Formula	Space group	Method	Remark	Highest-frequency Γ mode without LO–TO splitting [1/cm]
Lu6CdSnO12	R3, #146	ML-PBE0	without LO-TO splitting	642
In2TeSe4	I4/m, #87	ML-r²SCAN+rVV10	without LO-TO splitting	240
Lu2ZnGeO6	P21/c, #14	ML-HSE06 hybrid DFT	without LO-TO splitting	687
Ba3Al10SiO20	C2/m, #12	ML-r2SCAN meta-GGA	without LO-TO splitting	1013
RbSnBi	P63mc, #186	ML-r2SCAN meta-GGA	without LO-TO splitting	149
CaFePO	P63mc, #186	ML-r2SCAN meta-GGA	without LO-TO splitting	638
Ba2CoRuO6	C2/m	ML-r²SCAN+U	without LO-TO splitting	728
KLaZnGe2P2	P4/nmm, #129	ML-r²SCAN+rVV10	without LO-TO splitting	347
HfSO5	I-4, #82	ML-r2SCAN meta-GGA	without LO-TO splitting	1164
Zn2Ga2O5	R3m, #160	ML-r2SCAN meta-GGA	without LO-TO splitting	721
BaCdTe2	I-42d, #122	ML-HSE06+D3	without LO-TO splitting	157
Mg2Te2O7Ag2	P-1, #2	ML-r²SCAN+U+rVV10	without LO-TO splitting	783